Machine-learning estimates, not calculations

hexagonal La2O3 (P-3m1), Br on O's site next to N on O's site | ML-estimated HSE06 | association energy (positive if bound) for Br_O[+2] + N_O[+5] → (Br_O-N_O)[+7]: -0.2 eV
SnO2 (P42/mnm), Be migration by the vacancy mechanism, rutile, on Sn's site, paired with a vacancy of Sn, charge -6 | estimated r²SCAN | migration barrier: 1.89 eV
bixbyite scandium oxide, nitrogen–gallium complex (N_O–Ga_O) | surrogate HSE06 | association energy (positive if bound) for Ga_O[+3] + N_O[+1] → (Ga_O-N_O)[+4]: 2.71 eV
hexagonal gallium nitride, iron–carbon complex (Feᵢ–C_Ga) | ML-HSE06 (remark: shallow levels aren't counted) | (+2/+1) charge transition level above the VBM: 2.02 eV
WSe2 (P63/mmc), Sc migration by the interstitial mechanism, bulk 2H, charge +1 | ML-r²SCAN | migration barrier: 1.54 eV
InGaZnO₄ (IGZO) (P2/m), nitrogen–hydrogen complex (Nᵢ–Hᵢ), an ordered alloy | ML-HSE06 | association energy (positive if bound) for n-type limit, EF = Ec: 1.48 eV
alpha-quartz SiO2 (P3221), Fe on Si's site next to interstitial Cr | ML-HSE06 | association energy (positive if bound) for Fe_Si[−1] + Crᵢ[+1] → (Fe_Si-Crᵢ)[0]: 1.87 eV
c-silicon, iron–copper complex (Feᵢ–Cuᵢ) | ML-HSE06 | association energy (positive if bound) for Cuᵢ[+1] + Feᵢ[+1] → (Cuᵢ-Feᵢ)[+2]: -0.13 eV